IrHfCaInO₆ (F-43m) was studied in ML-r2SCAN shifted to the HSE06 gap, where its Abbe's number equals 26.
Within ML-r2SCAN+U shifted to the HSE06 gap, AgP(SeO4)2 (C2/m) is found to have an Abbe's number of 28.
FeZrCa₂C₄O₁₂ (P-1) was studied in ML-r2SCAN shifted to the HSE06 gap, where its Abbe's number equals 40.
C₁₂H₁₃La₂Ru (P-1) was studied in ML-r2SCAN+rVV10 shifted to the HSE06 gap, where its Abbe's number equals 14.
SrAs₆N₁₂H₄ (Fmm2) was studied in ML-r2SCAN shifted to the HSE06 gap, where its Abbe's number equals 26.
Lu₂BaO₄ (Cmcm) was studied in ML-r2SCAN shifted to the HSE06 gap, where its Abbe's number equals 42.
GeGa₂Br₈ (C2/c) was studied in ML-r2SCAN+rVV10 shifted to the HSE06 gap, where its Abbe's number equals 19.
Within ML-r2SCAN shifted to the HSE06 gap, NpZrRbO₆ (P312) is found to have an Abbe's number of 16.
Within ML-r2SCAN shifted to the HSE06 gap, LiNa₇Te₄Se₂O₁₄ (P4₁) is found to have an Abbe's number of 22.
CsLi₂SbS₄ (I-42m) was studied in ML-r2SCAN shifted to the HSE06 gap, where its Abbe's number equals 16.
K₂C₂O₄·H₂O (C2/c) was studied in ML-r2SCAN shifted to the HSE06 gap, where its Abbe's number equals 55.
Within ML-r2SCAN+rVV10 shifted to the HSE06 gap, YN (yttrium nitride) (P-6m2) is found to have an Abbe's number of 11.